Read every value below as a machine-learned estimate of what the stated method would give, not as a calculation or measurement. Some random noise has been added.

The relaxed work of adhesion that ML-predicted r²SCAN+rVV10 assigns to Be(0001) on B-terminated TaB2(0001) (aluminium diboride type) with an amount of H equivalent to 0.15 ML between them (remark: this method has passed no lab check, and failed one on pairs that react) is about 1.8 J/m².
The entry for Ag(111) bonded to RuO2(110) (rutile type) with H at a dose of 6.8e14 cm^-2 in between (remark: not checked against measurements) records the ML-predicted r2SCAN meta-GGA relaxed work of separation (cost per unit area of detaching the film, with the impurity on the more favourable face) as 0.6 J/m².
Note on CuPd(110)/In2O3(110) (bixbyite structure) with B at a coverage of 1/4 ML between film and substrate (remark: this method failed a lab check: a work of adhesion's change between two substrates): interfacial work of separation with ML-predicted r²SCAN+rVV10 is about 2.6 J/m².
Based on ML-predicted r2SCAN meta-GGA, the interfacial work of separation for the CuAu(101)/SnO2(101) (rutile type) interface after the addition of an amount of C equivalent to 0.45 ML (remark: not checked against measurements) is estimated at about 0.3 J/m².
If you need the relaxed work of separation for WC-terminated W2C(110) (ζ-Fe2N type) covered first with 5.0 atoms of P per square nanometre and then with TiN(001) (remark: not checked against measurements), ML-predicted r2SCAN meta-GGA gives 0.8 J/m².
According to ML-predicted r²SCAN+rVV10, the work of separation (relaxed separated slabs minus the joined interface, per unit area, with the impurity on its preferred side) for the Ru(0001)/MoN(10-10) (δ-MoN type) boundary decorated with 0.40 ML of O (remark: this method has passed no lab check, and failed one on pairs that react) equals 0.85 J/m².
For reference, the ML-predicted r2SCAN meta-GGA impurity-modified work of separation for Ru(0001) on LiTaO3(10-10) (lithium niobate type) with 4.3 C atoms per square nanometre between them (remark: not checked against measurements) is 0.62 J/m².
The work of separation (relaxed, with the impurity staying on whichever surface gives the lower energy) obtained with ML-predicted r2SCAN meta-GGA for the NiAl(110)/WSi2(001) (molybdenum disilicide type) boundary decorated with 7.3 atoms/nm² of S (remark: not checked against measurements) is 0.7 J/m².
